Estimates for ideal, clean interfaces

Q: What does estimated r²SCAN+rVV10 give for a cubic Sc₃InN(100)/pyrochlore Gd₂Ti₂O₇(100) junction (remark: this method failed a lab check: work of separation)?
A: The work of separation is 2.2 J/m².

Q: What does estimated r²SCAN+rVV10 give for Hf(0001) on ScPO4(100) (zircon structure) (remark: this method failed a lab check: a work of adhesion's change between two substrates)?
A: The work of separation is 1.3 J/m².

Q: What does estimated r²SCAN+rVV10 give for a hexagonal CrSb(10-10)/rhombohedral Bi₃Se₄(0001) junction?
A: The work of separation is 0.8 J/m².

Q: What does estimated r²SCAN+rVV10 give for a trigonal CaO₂H₂(0001)/rhombohedral ZnPdF₆(0001) junction?
A: The work of separation is 0.7 J/m².